{"formula": "a-ZrO2 with a crystalline Ti3AlN4 metal gate", "xc": "ML-DFT-r2SCAN", "remark": "a learned potential made the glass", "unrelaxed work of separation [J/m²]": 2.24}
{"formula": "a-HfSiO4 with an Au3Ta metal gate", "xc": "ML-DFT-r2SCAN", "remark": "a learned potential made the glass", "unrelaxed work of separation [J/m²]": 0.39}
{"formula": "a-HfO2 with a ReGa metal gate", "xc": "ML-DFT-r2SCAN", "remark": "a learned potential made the glass", "unrelaxed work of separation [J/m²]": 0.93}
{"formula": "a-HfSiO4 with a crystalline Hf metal gate", "xc": "ML-DFT-r2SCAN", "remark": "a learned potential made the glass", "unrelaxed work of separation [J/m²]": 3.13}
{"formula": "ScOs on amorphous SiO2", "xc": "ML-DFT-r2SCAN", "remark": "a learned potential made the glass", "unrelaxed work of separation [J/m²]": 2.66}
{"formula": "a-Al2O3 with a LaRh metal gate", "xc": "ML-DFT-r2SCAN", "remark": "a learned potential made the glass", "unrelaxed work of separation [J/m²]": 2.33}
{"formula": "a-HfO2 with a Mo3Ta metal gate", "xc": "ML-DFT-r2SCAN", "remark": "a learned potential made the glass", "unrelaxed work of separation [J/m²]": 2.88}
{"formula": "a-ZrO2 with a crystalline Pt3Al metal gate", "xc": "ML-DFT-r2SCAN", "remark": "a learned potential made the glass", "unrelaxed work of separation [J/m²]": 1.94}